crystal & space group & case & functional & result \\
\hline
La(NO$_3$)$_3$ & No. 14 & T = 300 K & ML-r2SCAN & κ$_{lat}$ without phonon-isotope scattering 0.86 W/mK \\
SrCu$_2$GeS$_4$ & No. 152 & - & ML-r2SCAN+rVV10 & lattice contribution to the thermal conductivity at 300 K (directional average, single isotope per element, r2SCAN + BTE) 1.84 W/mK \\
KNaCaZnAs$_2$ & No. 47 & - & ML-r2SCAN & lattice contribution to the thermal conductivity at 300 K (directional average, single isotope per element, r2SCAN + BTE) 2.00 W/mK \\
Ba4CaF10 & I4/m & at 300 K & ML-r2SCAN & κ$_{lat}$ without phonon-isotope scattering 3.21 W/mK \\
platinum zirconium oxide Pt$_3$ZrO$_8$ & No. 10 & temperature: 300 & ML-r2SCAN & lattice contribution to the thermal conductivity at 300 K (directional average, single isotope per element, r2SCAN + BTE) 39 W/mK \\
Mg$_3$AsH$_4$C$_4$N$_3$ & No. 3 & - & ML-r2SCAN & lattice contribution to the thermal conductivity at 300 K (directional average, single isotope per element, r2SCAN + BTE) 4.7 W/mK \\
AgLa$_{3}$S$_{7}$Sn & P6$_{3}$, hexagonal & at 300 K & ML-r2SCAN & κ$_{lat}$ without phonon-isotope scattering 1.62 W/mK \\
ordered Ba$_{0.75}$Ca$_{0.25}$O & No. 65 & T = 300 K & ML-r2SCAN & κ$_{lat}$ without phonon-isotope scattering 1.79 W/mK \\
Rb3As5O9 & P31m & at 300 K & ML-r2SCAN & κ$_{lat}$ without phonon-isotope scattering 0.80 W/mK \\
niobium aluminum iron oxide Nb$_2$AlFeO$_8$ & No. 13 & - & ML-r2SCAN & lattice contribution to the thermal conductivity at 300 K (directional average, single isotope per element, r2SCAN + BTE) 6.7 W/mK \\
Ca$_2$Mg$_9$Be$_3$Si$_4$SbAs$_3$ & No. 139 & temperature: 300 & ML-r2SCAN & lattice contribution to the thermal conductivity at 300 K (directional average, single isotope per element, r2SCAN + BTE) 4.3 W/mK \\
barium indium gallium oxide Ba$_2$InGaO$_5$ & No. 74 & T = 300 K & ML-r2SCAN+rVV10 & κ$_{lat}$ without phonon-isotope scattering 2.08 W/mK \\
LaTi$_4$NbHg$_2$O$_{14}$ & No. 14 & T = 300 K & ML-r2SCAN & κ$_{lat}$ without phonon-isotope scattering 1.63 W/mK \\
ordered BeTe$_{0.75}$S$_{0.25}$ & No. 215 & temperature: 300 & ML-r2SCAN+rVV10 & lattice contribution to the thermal conductivity at 300 K (directional average, single isotope per element, r2SCAN + BTE) 52 W/mK \\
barium zirconium titanium oxide Ba$_3$ZrTi$_2$O$_9$ & No. 164 & T = 300 K & ML-r2SCAN & κ$_{lat}$ without phonon-isotope scattering 4.5 W/mK \\
potassium neptunium tantalum oxide KNpTaO$_6$ & No. 74 & T = 300 K & ML-r2SCAN+U & κ$_{lat}$ without phonon-isotope scattering 2.47 W/mK \\
CaBiPPd$_2$O$_9$ & No. 12 & T = 300 K & ML-r2SCAN & κ$_{lat}$ without phonon-isotope scattering 5.3 W/mK \\
GaYTe3 & Pnma & at 300 K & ML-r2SCAN+rVV10 & κ$_{lat}$ without phonon-isotope scattering 1.62 W/mK \\
BiCoTeO$_6$ & No. 163 & - & ML-r2SCAN & lattice contribution to the thermal conductivity at 300 K (directional average, single isotope per element, r2SCAN + BTE) 7.8 W/mK \\
zinc manganese titanium oxide ZnMnTiO$_4$ & No. 62 & T = 300 K & ML-r2SCAN+U & κ$_{lat}$ without phonon-isotope scattering 3.21 W/mK \\
AlSb$_7$S$_{19}$ & No. 5 & temperature: 300 & ML-r2SCAN & lattice contribution to the thermal conductivity at 300 K (directional average, single isotope per element, r2SCAN + BTE) 1.01 W/mK \\
CuScW2O8 & C2/c & at 300 K & ML-r2SCAN+U & κ$_{lat}$ without phonon-isotope scattering 3.12 W/mK \\
Ba$_2$MgB$_2$S$_6$ & No. 12 & temperature: 300 & ML-r2SCAN+rVV10 & lattice contribution to the thermal conductivity at 300 K (directional average, single isotope per element, r2SCAN + BTE) 1.57 W/mK \\
intermetallic TiFeRhGa & No. 216 & T = 300 K & ML-r2SCAN & κ$_{lat}$ without phonon-isotope scattering 23.7 W/mK \\
MgBeSi$_2$As$_4$ & No. 2 & - & ML-r2SCAN+rVV10 & lattice contribution to the thermal conductivity at 300 K (directional average, single isotope per element, r2SCAN + BTE) 23.9 W/mK \\
ordered Mg$_{0.5}$Zn$_{0.5}$Se & No. 115 & T = 300 K & ML-r2SCAN+rVV10 & κ$_{lat}$ without phonon-isotope scattering 15.2 W/mK \\
PtHfSe4 & R-3m & temperature: 300 & ML-r2SCAN+rVV10 & lattice contribution to the thermal conductivity at 300 K (directional average, single isotope per element, r2SCAN + BTE) 16.1 W/mK \\
Ga$_4$B$_6$O$_{15}$ & No. 146 & - & ML-r2SCAN & lattice contribution to the thermal conductivity at 300 K (directional average, single isotope per element, r2SCAN + BTE) 7.8 W/mK \\
magnesium indium lanthanum oxide MgInLaO$_4$ & No. 8 & - & ML-r2SCAN & lattice contribution to the thermal conductivity at 300 K (directional average, single isotope per element, r2SCAN + BTE) 4.7 W/mK \\
lithium praseodymium telluride LiPrTe$_2$ & No. 227 & T = 300 K & ML-r2SCAN+rVV10 & κ$_{lat}$ without phonon-isotope scattering 1.28 W/mK \\
BaLaAgTe$_2$Se & No. 63 & T = 300 K & ML-r2SCAN+rVV10 & κ$_{lat}$ without phonon-isotope scattering 1.68 W/mK \\
SrTi$_8$Zn$_7$Te$_{21}$O$_3$ & No. 148 & - & ML-r2SCAN+rVV10 & lattice contribution to the thermal conductivity at 300 K (directional average, single isotope per element, r2SCAN + BTE) 1.13 W/mK \\